A fitted model's guesses for real and hypothetical materials

When a (001)-oriented surface of tetragonal La2CoPdN (lanthanum cobalt palladium nitride) in P4/mmm is calculated with ML-RPBE, the CO adsorption energy (RPBE) is -1.5 eV. We ran ML-RPBE on a (011)-oriented surface of orthorhombic In4NiPb intermetallic in Immm and found that its RPBE ΔE_ads(*H) is 0.2 eV. We ran an ML model of the study of adsorption in HSE06 (starting from r²SCAN's structures) on the monoclinic C12H18IN(010) surface in P21 and found that its DFT-HSE06 adsorption energy of atomic fluorine is 0.8 eV. When the (001) surface of Tl3Si13Sn13 in P2/m is calculated with an ML model of the study of adsorption in HSE06 (starting from r²SCAN+rVV10's structures), the DFT-HSE06 adsorption energy of atomic carbon is 4.6 eV. When a (1-11)-oriented surface of triclinic Ta4Nb2W5 intermetallic in P-1 is calculated with an ML model of the study of adsorption in HSE06+D4 (starting from r²SCAN's structures), the ΔE_ads of H (HSE06-D4) is -1.2 eV. We ran an ML model of the study of adsorption in HSE06+D4 (starting from r²SCAN+rVV10's structures) on the monoclinic Ag2GeMgSSe3(010) surface in Cm and found that its CO adsorption energy (HSE06+D4) is -0.6 eV. When a (221)-oriented surface of tetragonal PdPt5P (palladium platinum phosphide) in P4/mmm is calculated with ML-DFT (r2SCAN), the DFT-r2SCAN CO adsorption energy is -2.0 eV. When the hexagonal BHf2Si(10-10) surface in P63/mmc is calculated with ML-DFT (r2SCAN), the DFT-r2SCAN OH adsorption energy is -2.1 eV. We ran ML-RPBE on a (010)-oriented surface of orthorhombic RuBi3 intermetallic in Imm2 and found that its OH adsorption energy (RPBE) is 0.6 eV. We ran ML-RPBE on the (100) surface of La6Ag2In in Immm and found that its CO adsorption energy (RPBE) is -2.4 eV. When the (133) surface of Ti2MnSi6 in Fddd is calculated with ML-DFT (r2SCAN), the DFT-r2SCAN H2O adsorption energy is -0.8 eV. We ran ML-DFT (r2SCAN) on a (112)-oriented surface of tetragonal AgPd5Te (silver palladium telluride) in P4/mmm and found that its DFT-r2SCAN OH adsorption energy is 0.5 eV. When a (100)-oriented surface of tetragonal TiTaC (titanium tantalum carbide) in I-42d is calculated with ML-RPBE, the RPBE ΔE_ads(*O) is -3.0 eV. We ran ML-DFT (r2SCAN) on a (01-11)-oriented surface of trigonal MgGa2Ge2 (magnesium gallium germanide) in P-3m1 and found that its r²SCAN ΔE_ads(O) is -0.7 eV. We ran ML-DFT (r2SCAN) on a (100)-oriented surface of tetragonal RuAl2 intermetallic in P4/mmm and found that its r²SCAN ΔE_ads(F) is -1.9 eV. We ran ML-RPBE on a (130)-oriented surface of orthorhombic BaGe (barium germanide) in Cmcm and found that its RPBE ΔE_ads(*O) is -1.4 eV. When the (100) surface of N2O3 in P21/c is calculated with an ML model of the study of adsorption in HSE06 (starting from r²SCAN's structures), the DFT-HSE06 adsorption energy of atomic hydrogen is 0.1 eV. We ran ML-DFT (r2SCAN) on the (001) surface of NiRuIr6 in P4/mmm and found that its DFT-r2SCAN CO adsorption energy is -2.2 eV. We ran ML-DFT (r2SCAN) on the (010) surface of Ge3WSe3 in P21/m and found that its r²SCAN ΔE_ads(Cl) is -0.6 eV. When a (102)-oriented surface of orthorhombic Ba2NiRuTe6 (barium nickel ruthenium telluride) in P21212 is calculated with ML-DFT (r2SCAN), the r²SCAN ΔE_ads(H) is -0.2 eV. We ran ML-RPBE on a (101)-oriented surface of orthorhombic YPdGe (yttrium palladium germanide) in Pnma and found that its CH3 adsorption energy (RPBE) is 0.6 eV. We ran an ML model of the study of adsorption in HSE06+D4 (starting from r²SCAN's structures) on the tetragonal Cl4F2MnRb2(101) surface in I4/mmm and found that its CO adsorption energy (HSE06+D4) is -0.2 eV. We ran ML-RPBE on the hexagonal Ba2Ge2Si(10-11) surface in P6/mmm and found that its OH adsorption energy (RPBE) is -1.3 eV. We ran ML-DFT (r2SCAN) on the trigonal As2Ca3Te(10-12) surface in P-3m1 and found that its r²SCAN ΔE_ads(H) is -0.2 eV.